Approximate values from a learned model for materials that may not exist (not simulated directly).

We ran ML-r2SCAN+rVV10 with HSE06 band edges on Fm-3m NaF(100) on P41212 TeO2(110) and found that its valence band offset ΔEv (positive if lower in TeO2) is -2.23 eV.